compound; space group; theory; result
MgZr₂Cu; No. 123; ML-r2SCAN; R at λ = 550 nm 58 %
BaMgGe; No. 129; ML-vdW-DF-cx; total magnetic moment per atom 0.00 Bohr magnetons per atom
Zr₂Co₃Ge₂; No. 160; ML-r2SCAN; spin polarization P at the Fermi energy 93 %
PbUCl₆; No. 148; ML-r2SCAN+U; splitting between the top valence band and the next same-spin band 0.11 eV